At the ML-r2SCAN+rVV10 level, glassy Ge₀.₄Si₀.₃₉Pb₀.₂₁O₁.₇₉ (remark: a learned potential made the glass) shows a Young's modulus of elasticity of 47.3 GPa.

At the ML-r2SCAN+rVV10 level, glassy Si₀.₈₁La₀.₁₃B₀.₀₆O₁.₉₀₅ (remark: a learned potential made the glass) shows a Young's modulus of elasticity of 61 GPa.

At the ML-r2SCAN+rVV10 level, amorphous La74Co26 oxide (remark: a learned potential made the glass) shows a Young's modulus of elasticity of 78 GPa.

At the ML-r2SCAN+rVV10 level, amorphous Hf70W19Ta11 oxide (remark: a learned potential made the glass) shows a Young's modulus of elasticity of 106 GPa.

According to ML-r2SCAN, melt-quenched amorphous Ti₀.₆₄B₀.₃₆ (remark: a learned potential made the glass; the modulus is about 15% above a fully relaxed glass's) has a Young's modulus of elasticity of 177 GPa.

According to ML-r2SCAN+rVV10, glassy Fe₀.₄₄B₀.₅₆ (ρ = 2.156 g/cm³) (remark: a learned potential made the glass) has a Young's modulus of elasticity of 252 GPa.

According to ML-r2SCAN+rVV10, amorphous Al78Nb22 at 2.157 g/cm³ (remark: a learned potential made the glass) has a Young's modulus of elasticity of 124 GPa.

At the ML-r2SCAN+rVV10 level, glassy SiTaOxNy (Si:Ta = 72:28, O:N = 74:26) (remark: a learned potential made the glass) shows a Young's modulus of elasticity of 101 GPa.

According to ML-r2SCAN+rVV10, glassy Sn₀.₃₄Al₀.₂₄In₀.₂₂Zn₀.₂O₁.₅₇ (remark: a learned potential made the glass) has a Young's modulus of elasticity of 122 GPa.

According to ML-r2SCAN, melt-quenched amorphous Co₀.₇Al₀.₀₈Sc₀.₀₃B₀.₁₉ (remark: a learned potential made the glass; the modulus is about 15% above a fully relaxed glass's) has a Young's modulus of elasticity of 170 GPa.

According to ML-r2SCAN+rVV10, glassy Si₀.₇₇Al₀.₁₄B₀.₀₉O₁.₈₈₅ (remark: a learned potential made the glass) has a Young's modulus of elasticity of 66 GPa.

According to ML-r2SCAN+rVV10, glassy Ge₀.₃₄Sb₀.₁₄Te₀.₃₉Se₀.₁₃ (remark: a learned potential made the glass) has a Young's modulus of elasticity of 25.7 GPa.